# ML estimates

[ML-r²SCAN] In2GeSe(211) (space group I4_1/amd, #141): E_surf = 0.47 J m-2
[ML-r²SCAN] ZrTiMn12V10 (space group Pmma): intrinsic resistivity at 300 K = 28.1 μΩ·cm
[an ML model of a dielectric-dependent hybrid + SOC] β-Al1.5In0.5O3/β-Al0.75In0.25GaO3 heterostructure grown on β-Al0.75Ga1.25O3(−201) (remark: this method failed a lab check): barrier height for holes going from β-Al1.5In0.5O3 to β-Al0.75In0.25GaO3 = -0.07 eV
[ML-r²SCAN] amorphous Sc-Al-Hf-Sr-O-N (cation ratio Sc:Al:Hf:Sr = 28:25:25:22, N/(N+O) = 0.4) (remark: a learned potential made the glass): low-frequency dielectric constant = 16.4
[ML-r²SCAN] AgCaF6(10-1) (space group P-1, #2), from the bulk band edges: valence band maximum below the vacuum level = 8.76 eV
[ML-r2SCAN+rVV10] Dy3GaS6 (space group Cmc21), temperature: 300: mean κ_lat at 300 K with no phonon–isotope scattering (r2SCAN phonon BTE) = 3.6 W/(m K)
[ML-r2SCAN+rVV10] amorphous In–Ge–Se (5 at.% In, 12 at.% Ge and 83 at.% Se) (remark: a learned potential made the glass): Young modulus = 14.3 GPa
[ML-r²SCAN] TaTh2BiO8(100) (space group I-42m, #121): E_surf = 0.94 J m-2
[an ML model of a calculation of effective masses (r2SCAN on HSE06's structure, without spin-orbit coupling)] Be2NaBS4 (space group Pnma, #62): mean hole effective mass m_h* = 1.20 m_e
[ML-r²SCAN] Al2SnS4 (space group Cccm, #66), calculated at 300 K: lattice thermal conductivity without isotope scattering = 1.41 W/(m K)
[ML-r2SCAN on a learned potential's paths] Ce2CoSi3 (space group P6/mmm), Ce migration by the interstitial mechanism, path: the easiest: migration energy ΔE_m = 1.11 eV
[ML-r2SCAN+rVV10] Sc2Si2O7(110) covered by AgMg(110) (remark: this method failed a lab check): interfacial work of separation = 0.76 J m-2